Rough figures, taken from calculations and perturbed at random

According to approximate HSE06, hafnium on the aluminum site next to nitrogen on the oxygen site (HfAl–NO) in alpha-alumina has an E_bind for (Hf_Al–N_O)²⁻ from Hf_Al⁻ + N_O⁻ (isolated defects minus complex) of -0.61 eV.

According to approximate HSE06, a substitutional gold atom next to the vacancy (AuSi–VSi) in silicon (Si) has an E_bind for EF at midgap (isolated defects minus complex) of 3.52 eV.

According to approximate HSE06, silicon on the aluminum site next to a nitrogen monovacancy (SiAl–VN) in aluminum nitride (AlN) has an E_bind for (Si_Al–V_N)⁻ from Si_Al⁺ + V_N²⁻ (isolated defects minus complex) of 1.82 eV.

According to approximate HSE06, indium on the hafnium site next to an interstitial lithium atom (In_Hf–Liᵢ) in m-hafnium oxide has an E_bind for (In_Hf–Liᵢ)⁺ from In_Hf⁰ + Liᵢ⁺ (isolated defects minus complex) of 0.35 eV.